Rough figures, taken from calculations and perturbed at random.

With the approximate r²SCAN+rVV10 with HSE06 band edges functional, the barrier height for holes going from SiC to AlGa$_{3}$N$_{4}$ for a 4H SiC(11-20)/monoclinic AlGa$_{3}$N$_{4}$(010) [wurtzite (11-20)] stack works out to about 1.53 eV.
The approximate HSE prediction for the binding energy E$_{b}$ (neutral defects, > 0 is attractive) of the Si$_\text{Al}$-Si$_\text{Al}$ complex in zinc-blende aluminum arsenide is 0.6 eV.
In the approximate r²SCAN description of Ti with H in solid solution (750 K), the free energy of grain boundary segregation is 0.13 eV.
System: a film of PdZn on 6H-SiC(0001) (remark: this method failed its lab check); functional: approximate r²SCAN with HSE06 band edges; hole Schottky barrier: about 1.34 eV.
Modelling the Sr$_{0.5}$Pb$_{0.5}$Sn$_{0.5}$Ti$_{0.5}$O$_{3}$/PbTiO$_{3}$ heterojunction on PbTiO$_{3}$(001) with approximate dielectric-dependent hybrid + SOC, one finds that the barrier height for holes going from Sr$_{0.5}$Pb$_{0.5}$Sn$_{0.5}$Ti$_{0.5}$O$_{3}$ to PbTiO$_{3}$ is -0.3 eV.
Going by approximate r²SCAN, the energy of the substitutional solute in the first atomic layer on the Si side, relative to the primary interface site for Zn in place of Ge or Si at the interface of Si0.5Ge0.5 on Si(110) (1.19×10¹⁴ per cm²) (remark: the alloy is an ordered stand-in) should be about 0.3 eV.
The barrier height for holes going from SrMg$_{2}$Sb$_{2}$ to RbTmS$_{2}$ that approximate r²SCAN+rVV10 with HSE06 band edges assigns to a trigonal SrMg$_{2}$Sb$_{2}$(0001)/rhombohedral RbTmS$_{2}$(0001) stack (remark: 4f levels left out) is -0.68 eV.
When TiSi$_{2}$(001) [Fddd] on tetragonal BaMoO$_{4}$(001) (remark: this method failed a lab check: work of separation) is treated with approximate r²SCAN+rVV10, the separation work is about 1.86 J/m^2.
